Compound & Functional & Remark & Dielectric constant κ (static) \\
\hline
amorphous La36As26Te8Se30 & ML-DFT-r2SCAN & a learned potential made the glass & 24.1 \\
Hf$_{0.94}$B$_{0.06}$O$_x$ glass & ML-DFT-r2SCAN & a learned potential made the glass & 18.4 \\